Q: What does ML-r²SCAN+rVV10 give for the ScPt3(111)/BaSnO3(100) interface (remark: this method failed a lab check)?
A: The work of separation (WoS) is 2.37 J m-2.

Q: What does ML-r²SCAN+rVV10 give for Fm-3m HfC(100) on P42/mnm MoO2(100) (remark: this method failed a lab check)?
A: The work of separation (WoS) is 1.16 J m-2.

Q: What does ML-r²SCAN+rVV10 give for I4/mmm In(101) on P21/c TaON(100) (remark: this method failed a lab check)?
A: The work of separation (WoS) is 0.76 J m-2.

Task: estimate the ML-r²SCAN+rVV10 result for the Ti2AlN(0001)/Y6WO12(10-11) interface (remark: this method failed a lab check).
Answer: work of separation (WoS) 2.61 J m-2

Q: What does ML-r²SCAN+rVV10 give for the YPt2(110)/GeF2(011) interface (remark: this method failed a lab check)?
A: The work of separation (WoS) is 2.05 J m-2.

Task: estimate the ML-r²SCAN+rVV10 result for the Li(100)/CaAl4O7(100) interface (remark: this method failed a lab check).
Answer: work of separation (WoS) 0.93 J m-2

Task: estimate the ML-r²SCAN+rVV10 result for I-4 ZnIn2Se4(100) on P6/mmm BaAg5(11-21) (remark: this method failed a lab check).
Answer: work of separation (WoS) 1.22 J m-2

Q: What does ML-r²SCAN+rVV10 give for the ScAlN2(010) [wurtzite (10-10)]/CaO2(001) interface, coincidence cell 2 (remark: this method failed a lab check)?
A: The work of separation (WoS) is 1.56 J m-2.

Task: estimate the ML-r²SCAN+rVV10 result for the RhSi(110)/Zn2SnO4(001) [spinel (100)] interface (remark: this method failed a lab check).
Answer: work of separation (WoS) 1.93 J m-2

Task: estimate the ML-r²SCAN+rVV10 result for the MgF2(100)/GaSb(110) interface (remark: this method failed a lab check).
Answer: work of separation (WoS) 0.29 J m-2

Task: estimate the ML-r²SCAN+rVV10 result for P4/mmm K2PtCl4(100) on F-43m InAs(110) (remark: this method failed a lab check).
Answer: work of separation (WoS) 0.14 J m-2

Q: What does ML-r²SCAN+rVV10 give for the Ir(111)/La2SiO5(010) interface (remark: this method failed a lab check)?
A: The work of separation (WoS) is 1.09 J m-2.

Q: What does ML-r²SCAN+rVV10 give for the CaCN2(11-20)/GdTaO4(010) [C2/c] interface (remark: this method failed a lab check)?
A: The work of separation (WoS) is 0.82 J m-2.

Task: estimate the ML-r²SCAN+rVV10 result for the Nb2C(201)/CaHfO3(010) [Pnma] interface (remark: this method failed a lab check).
Answer: work of separation (WoS) 2.30 J m-2

Task: estimate the ML-r²SCAN+rVV10 result for the FeAl6(100)/CuGaS2(110) interface (remark: this method failed a lab check).
Answer: work of separation (WoS) 1.33 J m-2

Task: estimate the ML-r²SCAN+rVV10 result for the Mg3Sb2(0001)/MgSe2(110) interface (remark: this method failed a lab check).
Answer: work of separation (WoS) 1.11 J m-2

Q: What does ML-r²SCAN+rVV10 give for the CuAl2(101)/ZnTe(110) interface (remark: this method failed a lab check)?
A: The work of separation (WoS) is 0.77 J m-2.

Q: What does ML-r²SCAN+rVV10 give for Pnma MoGe2(100) on Fm-3m Cu(100), fit 2 (remark: this method failed a lab check)?
A: The work of separation (WoS) is 2.98 J m-2.

Task: estimate the ML-r²SCAN+rVV10 result for the La2BiO2(103)/SrNiF6(11-20) interface (remark: this method failed a lab check).
Answer: work of separation (WoS) 2.47 J m-2

Task: estimate the ML-r²SCAN+rVV10 result for the Cr3C2(001)/BaO(100) interface (remark: this method failed a lab check).
Answer: work of separation (WoS) 1.42 J m-2

Q: What does ML-r²SCAN+rVV10 give for P4/nmm ZrSiS(001) on P42/mnm ZnSb2O6(101) (remark: this method failed a lab check)?
A: The work of separation (WoS) is 0.73 J m-2.

Task: estimate the ML-r²SCAN+rVV10 result for R-3m MgB9N(0001) on P2/c InTaO4(010) (remark: this method failed a lab check).
Answer: work of separation (WoS) 2.05 J m-2

Task: estimate the ML-r²SCAN+rVV10 result for the YZn(100)/TlI(010) interface (remark: this method failed a lab check).
Answer: work of separation (WoS) 1.29 J m-2

Task: estimate the ML-r²SCAN+rVV10 result for the PbS(111)/ZnSnP2(100) interface (remark: this method failed a lab check).
Answer: work of separation (WoS) 0.48 J m-2